Estimates from a network trained on simulations (not calculations)

[ML-RPBE] SbMo8As7(001) (No. 139): H adsorption energy (RPBE) = -0.13 eV
[ML-r2SCAN] VNb on amorphous Al2O3 with 2 O/nm² between them (remark: a learned potential made the glass): unrelaxed work of adhesion = 2.69 J/m^2
[ML-r2SCAN+rVV10] K2SiS4 (P-4): Tr(κL)/3 of the isotopically pure material at 300 K (BTE, r2SCAN functional) = 0.63 W m⁻¹ K⁻¹
[ML-r2SCAN] RbMgScF6(110) (No. 74), from the bulk band edges: VBM depth below vacuum = 9.00 eV
[ML-r2SCAN+rVV10 with HSE06 band edges] MgRh2O4(110)/MgCN2(01-12) heterostructure: Ev(film) - Ev(substrate) = 0.55 eV
[ML-r2SCAN+rVV10] Au(001)/Li3PO4(110) stack (remark: this method failed a lab check): interfacial work of separation = 0.50 J/m^2
[ML-r2SCAN] Li2CuPS4 (No. 82), 300 K: monoisotopic lattice thermal conductivity = 4.4 W m⁻¹ K⁻¹
[ML-GW (G0W0 from r2SCAN)] LaO2 (No. 15): estimated bandgap energy = 6.01 eV
[an ML model of a learned potential] a-Si0.86Ta0.14OxNy (N/(N+O) = 0.12): density (d) = 3.06 g/cc
[ML-r2SCAN] LiAgSiF6 (No. 163): me* = 0.65 mₑ
[ML-HSE06 + SOC] interface of Hg0.0625Mg0.9375Se0.625Te0.375 with ZnTe, pseudomorphic on CdSe0.5Te0.5(001) (remark: this method failed a lab check): Ec(second layer) - Ec(first layer) = 0.24 eV
[ML-r2SCAN+rVV10] Nb3Si2(100) on ScF3(110) (remark: this method failed a lab check): interfacial work of separation = 1.19 J/m^2
[ML-HSE06] a-Si0.63Sc0.28Ti0.09OxNy (N/(N+O) = 0.32) (remark: a learned potential made the glass): estimated band gap Eg including band-tail states = 3.50 eV
[ML-r2SCAN+rVV10] bilayer HfNF (remark: this method failed a lab check): work of adhesion = 0.400 J/m^2
[ML-r2SCAN] Co4ScSb2(0001) (No. 194): E_surf = 1.04 J/m^2
[ML-r2SCAN] Ca7Pt4Sn13 (P4/m): estimated bandgap energy = 0.00 eV